BaTiO3–SrHf0.25Sn0.75O3 heterointerface, pseudomorphic on YLuO3(001) / an ML model of a dielectric-dependent hybrid + spin-orbit coupling (remark: this method failed a lab check) / valence-band edge of BaTiO3 above that of SrHf0.25Sn0.75O3 0.96 eV
KNbO3–SrGeO3 heterointerface, pseudomorphic on NaNbO3(001) / an ML model of a dielectric-dependent hybrid + spin-orbit coupling (remark: this method failed a lab check) / valence-band edge of KNbO3 above that of SrGeO3 -0.22 eV
LaScO3–CaZr0.5Ge0.5O3 heterointerface, pseudomorphic on K0.5Na0.5NbO3(001) / an ML model of a dielectric-dependent hybrid + spin-orbit coupling (remark: this method failed a lab check) / valence-band edge of LaScO3 above that of CaZr0.5Ge0.5O3 0.56 eV
SrSnO3/LaAl0.5Y0.5O3 on SrTiO3(001) / an ML model of a dielectric-dependent hybrid + spin-orbit coupling (remark: this method failed a lab check) / valence-band edge of SrSnO3 above that of LaAl0.5Y0.5O3 -0.68 eV
NaTaO3–LaScO3 heterointerface, pseudomorphic on Ba0.5Pb0.5TiO3(001) / an ML model of a dielectric-dependent hybrid + spin-orbit coupling (remark: this method failed a lab check) / valence-band edge of NaTaO3 above that of LaScO3 -0.16 eV
SrSnO3/Ba0.5Pb0.5Hf0.5Ti0.5O3 on PbSnO3(001) / an ML model of a dielectric-dependent hybrid + spin-orbit coupling (remark: this method failed a lab check) / valence-band edge of SrSnO3 above that of Ba0.5Pb0.5Hf0.5Ti0.5O3 -1.18 eV
Y0.5Bi0.5ScO3–PbGeO3 heterointerface, pseudomorphic on KNbO3(001) / an ML model of a dielectric-dependent hybrid + spin-orbit coupling (remark: this method failed a lab check) / valence-band edge of Y0.5Bi0.5ScO3 above that of PbGeO3 0.11 eV
β-AlIn0.25Ga0.75O3/β-Al0.5In0.5GaO3 on β-Ga2O3(−201) / an ML model of a dielectric-dependent hybrid + spin-orbit coupling (remark: this method failed a lab check) / valence-band edge of β-AlIn0.25Ga0.75O3 above that of β-Al0.5In0.5GaO3 -0.47 eV
AgSbO3/KNbO3 on SrZrO3(001) / an ML model of a dielectric-dependent hybrid + spin-orbit coupling (remark: this method failed a lab check) / valence-band edge of AgSbO3 above that of KNbO3 0.37 eV
K0.5Ag0.5NbO3–YLuO3 heterointerface, pseudomorphic on LaScO3(001) / an ML model of a dielectric-dependent hybrid + spin-orbit coupling (remark: this method failed a lab check) / valence-band edge of K0.5Ag0.5NbO3 above that of YLuO3 0.04 eV
β-Al1.25In0.25Ga0.5O3–β-Al0.75Ga1.25O3 heterointerface, pseudomorphic on β-In0.25Ga1.75O3(010) / an ML model of a dielectric-dependent hybrid + spin-orbit coupling (remark: this method failed a lab check) / valence-band edge of β-Al1.25In0.25Ga0.5O3 above that of β-Al0.75Ga1.25O3 -0.17 eV
SrHfO3–KTa0.25Sb0.75O3 heterointerface, pseudomorphic on Ba0.5Pb0.5SnO3(001) / an ML model of a dielectric-dependent hybrid + spin-orbit coupling (remark: this method failed a lab check) / valence-band edge of SrHfO3 above that of KTa0.25Sb0.75O3 -0.16 eV
β-Al0.75Ga1.25O3/β-Al0.5In0.5GaO3 on β-Al0.5In0.5GaO3(001) / an ML model of a dielectric-dependent hybrid + spin-orbit coupling (remark: this method failed a lab check) / valence-band edge of β-Al0.75Ga1.25O3 above that of β-Al0.5In0.5GaO3 -0.17 eV
β-AlIn0.5Ga0.5O3–β-Al0.5In0.25Ga1.25O3 heterointerface, pseudomorphic on β-Al0.75Ga1.25O3(001) / an ML model of a dielectric-dependent hybrid + spin-orbit coupling (remark: this method failed a lab check) / valence-band edge of β-AlIn0.5Ga0.5O3 above that of β-Al0.5In0.25Ga1.25O3 0.00 eV
β-Al0.5In0.5GaO3–β-Al1.25In0.5Ga0.25O3 heterointerface, pseudomorphic on β-Al1.5Ga0.5O3(−201) / an ML model of a dielectric-dependent hybrid + spin-orbit coupling (remark: this method failed a lab check) / valence-band edge of β-Al0.5In0.5GaO3 above that of β-Al1.25In0.5Ga0.25O3 0.31 eV
β-Al0.75In0.5Ga0.75O3/β-Al1.5In0.25Ga0.25O3 on β-Al2O3(010) / an ML model of a dielectric-dependent hybrid + spin-orbit coupling (remark: this method failed a lab check) / valence-band edge of β-Al0.75In0.5Ga0.75O3 above that of β-Al1.5In0.25Ga0.25O3 0.35 eV
LaLuO3–KTa0.5Sb0.5O3 heterointerface, pseudomorphic on SrZr0.75Hf0.25O3(001) / an ML model of a dielectric-dependent hybrid + spin-orbit coupling (remark: this method failed a lab check) / valence-band edge of LaLuO3 above that of KTa0.5Sb0.5O3 0.49 eV
SrZrO3–NaTa0.5Nb0.5O3 heterointerface, pseudomorphic on KTaO3(001) / an ML model of a dielectric-dependent hybrid + spin-orbit coupling (remark: this method failed a lab check) / valence-band edge of SrZrO3 above that of NaTa0.5Nb0.5O3 -0.45 eV
β-Al0.75In0.25GaO3–β-Al1.5Ga0.5O3 heterointerface, pseudomorphic on β-Ga2O3(001) / an ML model of a dielectric-dependent hybrid + spin-orbit coupling (remark: this method failed a lab check) / valence-band edge of β-Al0.75In0.25GaO3 above that of β-Al1.5Ga0.5O3 0.25 eV
β-Al0.25In0.25Ga1.5O3–β-Al1.5Ga0.5O3 heterointerface, pseudomorphic on β-Ga2O3(−201) / an ML model of a dielectric-dependent hybrid + spin-orbit coupling (remark: this method failed a lab check) / valence-band edge of β-Al0.25In0.25Ga1.5O3 above that of β-Al1.5Ga0.5O3 0.49 eV
β-Al1.25In0.5Ga0.25O3/β-In0.25Ga1.75O3 on β-AlIn0.25Ga0.75O3(010) / an ML model of a dielectric-dependent hybrid + spin-orbit coupling (remark: this method failed a lab check) / valence-band edge of β-Al1.25In0.5Ga0.25O3 above that of β-In0.25Ga1.75O3 -0.11 eV
Ba0.5Pb0.5SnO3–Ca0.5Pb0.5SnO3 heterointerface, pseudomorphic on KNbO3(001) / an ML model of a dielectric-dependent hybrid + spin-orbit coupling (remark: this method failed a lab check) / valence-band edge of Ba0.5Pb0.5SnO3 above that of Ca0.5Pb0.5SnO3 -0.57 eV
BaSn0.25Ti0.75O3–LaScO3 heterointerface, pseudomorphic on LSAT(001) / an ML model of a dielectric-dependent hybrid + spin-orbit coupling (remark: this method failed a lab check) / valence-band edge of BaSn0.25Ti0.75O3 above that of LaScO3 -0.15 eV
PbTiO3–LaAlO3 heterointerface, pseudomorphic on K0.5Na0.5NbO3(001) / an ML model of a dielectric-dependent hybrid + spin-orbit coupling (remark: this method failed a lab check) / valence-band edge of PbTiO3 above that of LaAlO3 1.11 eV
Ba0.5Ca0.5Hf0.25Sn0.75O3–PbTiO3 heterointerface, pseudomorphic on PbSnO3(001) / an ML model of a dielectric-dependent hybrid + spin-orbit coupling (remark: this method failed a lab check) / valence-band edge of Ba0.5Ca0.5Hf0.25Sn0.75O3 above that of PbTiO3 -1.73 eV
LaAl0.5Sc0.5O3–LaGa0.5Sc0.5O3 heterointerface, pseudomorphic on SrHf0.5Sn0.5O3(001) / an ML model of a dielectric-dependent hybrid + spin-orbit coupling (remark: this method failed a lab check) / valence-band edge of LaAl0.5Sc0.5O3 above that of LaGa0.5Sc0.5O3 -0.01 eV
BaHf0.5Ge0.5O3–Ba0.5Sr0.5TiO3 heterointerface, pseudomorphic on BiScO3(001) / an ML model of a dielectric-dependent hybrid + spin-orbit coupling (remark: this method failed a lab check) / valence-band edge of BaHf0.5Ge0.5O3 above that of Ba0.5Sr0.5TiO3 -0.61 eV
β-Al0.75In0.5Ga0.75O3–β-AlIn0.5Ga0.5O3 heterointerface, pseudomorphic on β-Ga2O3(010) / an ML model of a dielectric-dependent hybrid + spin-orbit coupling (remark: this method failed a lab check) / valence-band edge of β-Al0.75In0.5Ga0.75O3 above that of β-AlIn0.5Ga0.5O3 0.09 eV
β-Al0.25In0.5Ga1.25O3/β-Al1.5Ga0.5O3 on β-Al1.5Ga0.5O3(−201) / an ML model of a dielectric-dependent hybrid + spin-orbit coupling (remark: this method failed a lab check) / valence-band edge of β-Al0.25In0.5Ga1.25O3 above that of β-Al1.5Ga0.5O3 0.85 eV
NaTaO3–K0.5Ag0.5NbO3 heterointerface, pseudomorphic on SrZr0.25Ti0.75O3(001) / an ML model of a dielectric-dependent hybrid + spin-orbit coupling (remark: this method failed a lab check) / valence-band edge of NaTaO3 above that of K0.5Ag0.5NbO3 -0.64 eV
LaAl0.5Sc0.5O3–Ba0.5Ca0.5Hf0.75Ti0.25O3 heterointerface, pseudomorphic on SrTiO3(001) / an ML model of a dielectric-dependent hybrid + spin-orbit coupling (remark: this method failed a lab check) / valence-band edge of LaAl0.5Sc0.5O3 above that of Ba0.5Ca0.5Hf0.75Ti0.25O3 0.25 eV
β-Al1.25Ga0.75O3–β-Al0.5In0.5GaO3 heterointerface, pseudomorphic on β-Al0.75Ga1.25O3(010) / an ML model of a dielectric-dependent hybrid + spin-orbit coupling (remark: this method failed a lab check) / valence-band edge of β-Al1.25Ga0.75O3 above that of β-Al0.5In0.5GaO3 -0.35 eV